Surrogate-model predictions

## monoclinic HZO in Pc, #7, (In_{Hf}–Li_{Zr}) defect complex, alloy in an ordered configuration
ML-HSE06 hybrid DFT results
binding energy E_b (positive = bound) for E_F = E_v + E_g/2: -0.31 eV